Rough figures, taken from calculations and perturbed at random

HfO2 [Pca21], C atom occupying an O site paired with N in place of one O atom by approximate HSE06 => transition level above valence band (+3/+1) 3.05 eV
silicon, one Sn atom in place of a host Si atom paired with a single N interstitial at nearest-neighbour distance by approximate HSE06 => ε(0/-1) referenced to the valence band edge 0.87 eV